Estimates, from a fitted model

# ML-estimated volume per atom [Å³]
SrZnC2N4: 14.66
In6Nb6Tb: 20.6
PrW6O12: 11.86
NaCo0.94Ba0.06F3: 12.07
Li5CoH2O4: 8.83
Sc6SnS4: 19.25
CsNi4O12P3: 12.63
MgSiFeO4: 10.40